Surrogate-model predictions

We ran ML-estimated r2SCAN+rVV10 on Ir<sub>2</sub>Si (010) on Li (100) and found that its work of separation is 3 J/m².

We ran ML-estimated r2SCAN+rVV10 on ErAuSn (110) on MgF<sub>2</sub> (110) and found that its work of separation is 1.2 J/m².

We ran ML-estimated r2SCAN+rVV10 on CaPtO<sub>3</sub> (110) on LiTa<sub>3</sub>O<sub>8</sub> (110) and found that its work of separation is 1.9 J/m².

When TmIn<sub>3</sub> (110) on LaNi<sub>2</sub> (111) is calculated with ML-estimated r2SCAN+rVV10, the work of separation is 2.5 J/m².